Estimated by a model fitted to DFT

ML-r²SCAN+rVV10 predicts that tetragonal MoO$_2$ (100)/orthorhombic Ag$_3$Sn (001) has an ideal work of separation of 0.79 J/m2.
ML-r²SCAN+rVV10 predicts that hexagonal Mg (0001)/tetragonal MnAl (001) has an ideal work of separation of 2.18 J/m2.